C11H15Mg3O3S (space group P-1)
functional: ML-r2SCAN+SOC
coefficient α of the SOC-induced valence-band spin splitting: 0.0000 eV Å

Nb2VTeO8 (space group P21/m)
functional: ML-r2SCAN+D4
maximum local moment m_max: 1.50 μB